Surrogate-model predictions

When cubic Ti3AlN(100)/orthorhombic CaSnO3(010) is calculated with ML-r2SCAN+rVV10 (remark: this method failed a lab check: work of separation), the work of separation is 3.4 J m-2. We ran ML-r2SCAN+rVV10 on cubic ScPt(111)/trigonal Ta2N(0001) and found that its work of separation is 4 J m-2. When hexagonal PdTe(0001)/cubic LaPb3(111) is calculated with ML-r2SCAN+rVV10, the work of separation is 1.9 J m-2. We ran ML-r2SCAN+rVV10 on Pm-3m NbIr3(100) on Pnma SrNbO3(100) and found that its work of separation is 3.4 J m-2. When orthorhombic PdSe2(001)/cubic SrO(100) is calculated with ML-r2SCAN+rVV10, the work of separation is 0.5 J m-2. When RuAl(110)/LiCl(110) is calculated with ML-r2SCAN+rVV10 (remark: this method failed a lab check: a work of adhesion's change between two substrates), the work of separation is 0.6 J m-2. We ran ML-r2SCAN+rVV10 on P-3m1 Sc2C(01-11) on Pnma Li3PO4(100) (remark: this method failed a lab check: work of separation) and found that its work of separation is 0.9 J m-2. When tetragonal SrGa4(103)/cubic AgCl(100) is calculated with ML-r2SCAN+rVV10 (remark: this method failed a lab check: work of separation), the work of separation is 1 J m-2. We ran ML-r2SCAN+rVV10 on tetragonal InGaSb2(100) [zincblende (110)]/rhombohedral KLaO2(0001) and found that its work of separation is 0.3 J m-2. We ran ML-r2SCAN+rVV10 on Fm-3m LiBr(100) on Cmc21 SrBi2Ta2O9(100) and found that its work of separation is 0.8 J m-2. We ran ML-r2SCAN+rVV10 on P42/mnm IrO2(110) on P63/mmc Co(10-10) and found that its work of separation is 2.7 J m-2. When cubic Au(100)/cubic PaIr3(100) is calculated with ML-r2SCAN+rVV10, the work of separation is 3.6 J m-2. When Fm-3m BaO(100) on Fm-3m SrO(100) is calculated with ML-r2SCAN+rVV10, the work of separation is 0.6 J m-2. When Ce(001)/N-terminated tungsten carbide-type TaN(10−12) is calculated with ML-r2SCAN+rVV10 (remark: this method has passed no lab check, and failed one on pairs that react), the work of separation is 3.9 J m-2. When tetragonal AgYTe2(001)/monoclinic ScNbO4(010) is calculated with ML-r2SCAN+rVV10, the work of separation is 0.6 J m-2. When Cu(001) on Sr-ended SrZrO3(101) (orthorhombic perovskite structure) is calculated with ML-r2SCAN+rVV10 (remark: this method failed a lab check: a work of adhesion's change between two substrates), the work of separation is 1 J m-2. We ran ML-r2SCAN+rVV10 on tetragonal Pt3Ge(101)/cubic NiSi2(111) and found that its work of separation is 3.2 J m-2. We ran ML-r2SCAN+rVV10 on P42/nmc HfO2(001) on P63mc CdBr2(0001) [4H polytype] and found that its work of separation is 0.3 J m-2. We ran ML-r2SCAN+rVV10 on cubic FeRh(100)/cubic ZrB12(110) and found that its work of separation is 5 J m-2. We ran ML-r2SCAN+rVV10 on trigonal Sc2C(0001)/hexagonal Tl(0001) and found that its work of separation is 1.9 J m-2. When Pnma ZrGe(001) on P-3m1 Zr5Te6(10-10) is calculated with ML-r2SCAN+rVV10, the work of separation is 1.8 J m-2. We ran ML-r2SCAN+rVV10 on cubic PdAs2(110)/tetragonal AgGaS2(101) (remark: this method failed a lab check: work of separation) and found that its work of separation is 0.9 J m-2. We ran ML-r2SCAN+rVV10 on I4/mcm Mo5Si3(110) on P6/mmm SrPd5(0001) and found that its work of separation is 4.2 J m-2. When Fm-3m Ir(111) on Fm-3m Na2Se(111) is calculated with ML-r2SCAN+rVV10 (remark: this method failed a lab check: work of separation), the work of separation is 0.8 J m-2. When orthorhombic LaRh(010)/tetragonal AgGaS2(101) is calculated with ML-r2SCAN+rVV10 (remark: this method failed a lab check: work of separation), the work of separation is 2 J m-2. When hexagonal YB2(10-11)/hexagonal BaAgP(10-10) is calculated with ML-r2SCAN+rVV10 (remark: this method failed a lab check: work of separation), the work of separation is 1.2 J m-2. We ran ML-r2SCAN+rVV10 on orthorhombic MoO3(100)/orthorhombic ZrGeTe4(010) and found that its work of separation is 0.2 J m-2. We ran ML-r2SCAN+rVV10 on Pnma Ni2Ge(101) on Pm-3m RuAl(100) and found that its work of separation is 4.5 J m-2. We ran ML-r2SCAN+rVV10 on cubic ZrRu(110)/orthorhombic NdScO3(100) (remark: this method failed a lab check: work of separation) and found that its work of separation is 2.3 J m-2. We ran ML-r2SCAN+rVV10 on tetragonal Zr2Ni(211)/tetragonal Zr3Te(110) and found that its work of separation is 3.6 J m-2. When cubic Ir3Ge7(110)/cubic TbMg(110) is calculated with ML-r2SCAN+rVV10, the work of separation is 2.6 J m-2. When I41md NbAs(001) on P-6m2 TaN(11-20) is calculated with ML-r2SCAN+rVV10, the work of separation is 4.1 J m-2.